Estimates for ideal, clean interfaces

| Compound | Functional | Remark | Result |
|---|---|---|---|
| tetragonal HfSiS(001)/CsCl-type TbMg(110) stack | ML-r2SCAN+rVV10 | - | work of separation (WoS) 1.46 J/m^2 |
| tetragonal Pd4S(110)/rhombohedral LiCoO2(0001) stack | ML-r2SCAN+rVV10 | this method failed a lab check: work of separation | work of separation (WoS) 1.32 J/m^2 |
| B1 NdS(100)/monoclinic TiO(20-1) stack | ML-r2SCAN+rVV10 | - | work of separation (WoS) 1.62 J/m^2 |
| cubic Laves phase YRh2(111)/orthorhombic PtGe2(101) stack | ML-r2SCAN+rVV10 | - | work of separation (WoS) 3.28 J/m^2 |
| rhombohedral NiS(02-21)/rhombohedral Bi2Se3(0001) stack | ML-r2SCAN+rVV10 | this method failed a lab check: work of separation | work of separation (WoS) 0.43 J/m^2 |
| orthorhombic Pd2B(010)/tetragonal SnF4(001) stack | ML-r2SCAN+rVV10 | this method failed a lab check: work of separation | work of separation (WoS) 0.54 J/m^2 |
| hexagonal Be(10-11)/C11b TaNi2(001) stack | ML-r2SCAN+rVV10 | - | work of separation (WoS) 4.33 J/m^2 |
| P213 PdGa(111) on Fm-3m Rh2P(111) | ML-r2SCAN+rVV10 | - | work of separation (WoS) 3.07 J/m^2 |
| monoclinic HfTe3(001)/pyrite CuS2(100) stack | ML-r2SCAN+rVV10 | - | work of separation (WoS) 0.32 J/m^2 |
| Nb(110) in contact with B-terminated CuAl2-structured W2B(001) | ML-r2SCAN+rVV10 | this method has passed no lab check, and failed one on pairs that react | interfacial cleavage energy 5.16 J/m^2 |
| I4/mmm MoSi2(101) on P4/mmm NbIr(101) | ML-r2SCAN+rVV10 | - | work of separation (WoS) 4.13 J/m^2 |
| hexagonal Pt2B(0001)/cubic SrS(100) stack | ML-r2SCAN+rVV10 | this method failed a lab check: work of separation | work of separation (WoS) 1.35 J/m^2 |
| trigonal Ce2N2Se(01-11)/orthorhombic perovskite NaMgF3(010) stack | ML-r2SCAN+rVV10 | - | work of separation (WoS) 0.92 J/m^2 |
| tetragonal TaP(001)/CsCl-type HoRh(100) stack | ML-r2SCAN+rVV10 | - | work of separation (WoS) 5.28 J/m^2 |
| tetragonal ZnGeP2(110)/cubic C(110) stack | ML-r2SCAN+rVV10 | - | work of separation (WoS) 2.38 J/m^2 |
| hexagonal Co(10-10)/orthorhombic PtGe(001) stack | ML-r2SCAN+rVV10 | - | work of separation (WoS) 2.92 J/m^2 |